Output of a DFT surrogate (not simulated directly).

With ML-r2SCAN+U and HSE06, we obtain for RbZrVF7 (Cmcm) a static dielectric constant of 7. With ML-DFT-HSE06, we obtain for Mg5Mo2O12Sr (R3, #146) a static dielectric constant of 19. Calculations on KMn2(PO4)3 (P21/m) with ML-r2SCAN+U and HSE06 yield a static dielectric constant of 8. With ML-DFT-r2SCAN, we obtain for CdGeIn2P4 (I-42m, #121) a static dielectric constant of 13. With ML-r2SCAN and HSE06, we obtain for CoPO4 (I-4) a static dielectric constant of 6.3. With ML-DFT-r2SCAN, we obtain for Ba2MoO6Th (I4/m, #87) a static dielectric constant of 32. With ML-r2SCAN and HSE06, we obtain for As4GdH4NO12 (C2/c, #15) a static dielectric constant of 8. With ML-PBEsol+U, we obtain for AlBF2Mg2O4 (P-1, #2) a static dielectric constant of 7. Calculations on AuKN4O12 (P21/c, #14) with ML-r2SCAN and HSE06 yield a static dielectric constant of 4.4. With ML-r2SCAN and r2SCAN+rVV10, we obtain for AlBiCdTe (Pmn21, #31) a static dielectric constant of 13. With ML-r2SCAN and r2SCAN+rVV10, we obtain for AsK2Li4P (Pmm2, #25) a static dielectric constant of 10. With ML-r2SCAN+U and HSE06, we obtain for NiTa2O6 (P42/mnm) a static dielectric constant of 29.